Estimates for ideal, clean interfaces

* TiB2(10-12) [P6/mmm] on a SmRh(100) [Pm-3m] substrate: surrogate r2SCAN+rVV10 interface separation energy 4.26 J/m2
* Zr(0001) [P6_3/mmc] on a V(111) [Im-3m] substrate: surrogate r2SCAN+rVV10 interface separation energy 4.07 J/m2
* NaTmS2(10-14) [R-3m] on a SnO(001) [P4/nmm] substrate: surrogate r2SCAN+rVV10 interface separation energy 0.5 J/m2
* SrTiN2(001) [P4/nmm] on a ScPdSb(100) [F-43m] substrate: surrogate r2SCAN+rVV10 interface separation energy 0.94 J/m2
* CoSi(110) [P2_13] on a ScAlO3(100) [Pnma] substrate: surrogate r2SCAN+rVV10 (remark: this method failed a lab check: work of separation) interface separation energy 1.3 J/m2
* NbAs(001) [I4_1md] on a BaTe(100) [Fm-3m] substrate: surrogate r2SCAN+rVV10 (remark: this method failed a lab check: work of separation) interface separation energy 1.35 J/m2
* Ti3AlC2(0001) [P6_3/mmc] on an InSe(0001) [P6_3/mmc] substrate: surrogate r2SCAN+rVV10 (remark: this method failed a lab check: work of separation) interface separation energy 2.38 J/m2
* Fm-3m Na2S(110) on I41/amd HfSiO4(101): surrogate r2SCAN+rVV10 interface separation energy 1.34 J/m2